Values estimated by a neural network for possibly hypothetical materials (not first-principles results).

formula; symmetry; functional; remark; highest zone-center phonon frequency [cm-1]
Zn2ZrO4; P4_322; ML-r2SCANh; without LO-TO splitting; 699
Ag3TiF7; Cm; ML-r²SCAN; without LO-TO splitting; 594
AlSiTe3; F-43m; ML-r2SCAN+rVV10; without LO-TO splitting; 451
ScSiO3; C2/c; ML-r²SCAN; without LO-TO splitting; 1026
CsNa3Os2Cl10F2; I4mm; ML-r2SCAN+rVV10; without LO-TO splitting; 548
SrZn; P6_3/mmc; ML-r2SCAN+rVV10; without LO-TO splitting; 162
Co5AlS8; F-43m; ML-r2SCAN+U; without LO-TO splitting; 443
AlTiTaO6; P2_12_12; ML-r²SCAN; without LO-TO splitting; 868
Pd3MnF6; P-1; ML-r2SCAN+U; without LO-TO splitting; 485
Na10Th2MgF20; Cm; ML-r²SCAN; without LO-TO splitting; 505
V8CN7; Fm-3m; ML-r²SCAN; without LO-TO splitting; 699
BiInSe; P213; ML-r²SCAN; without LO-TO splitting; 156
Er2RuH6; Fm-3m; ML-r²SCAN; without LO-TO splitting; 1840
LaCu2InO5; P1; ML-PBE0; without LO-TO splitting; 625
Li5NpO6; C2/m; ML-r²SCAN; without LO-TO splitting; 711
Ca5LuAgSn3O10; P21/c; ML-r²SCAN; without LO-TO splitting; 649
Ti6Si2Ni7O23; P4/mmm; ML-r2SCAN+U; without LO-TO splitting; 953
ZnPdF4; P2_1/c; ML-r2SCAN+rVV10; without LO-TO splitting; 531
Sr2Ti7O16; R-3; ML-r²SCAN; without LO-TO splitting; 800
double perovskite Nd2MgTiO6; -; ML-HSE; without LO-TO splitting; 711
BiNb7O19; Pca2_1; ML-r²SCAN; without LO-TO splitting; 956
GaSiAsTe; P3m1; ML-r2SCAN+rVV10; without LO-TO splitting; 446
SrYMgTaO6; P2_1; ML-r²SCAN; without LO-TO splitting; 792
Bi3InO6; R3m; ML-r2SCAN+rVV10; without LO-TO splitting; 591
MgTa6In3SiN15; Pmma; ML-r²SCAN; without LO-TO splitting; 943
ScCrTeO6; P321; ML-r2SCANh; without LO-TO splitting; 779
Mg2V6Fe3Ni9; P1; ML-r²SCAN; without LO-TO splitting; 335
ThNF; P4_132; ML-r²SCAN; without LO-TO splitting; 547
CaCeLuMoO6; P21; ML-r2SCAN+U; without LO-TO splitting; 690
ordered Sr0.75Ba0.25O; Pm-3m; ML-r²SCAN; without LO-TO splitting; 289
La4Nb3Bi3Te2S9; P1; ML-r²SCAN; without LO-TO splitting; 380
Y2CoSbO7; P-1; ML-PBE0; without LO-TO splitting; 753